ML estimates for real and hypothetical materials

When Ac$_{4}$GaS$_{3}$ (I4/mmm, no. 139) is calculated with ML-r2SCAN, the E$_{form}$ is -1.91 eV/atom.
We ran ML-r2SCAN on La$_{2}$CrIr$_{3}$As$_{4}$ (P-4m2, no. 115) and found that its E$_{form}$ is -0.88 eV/atom.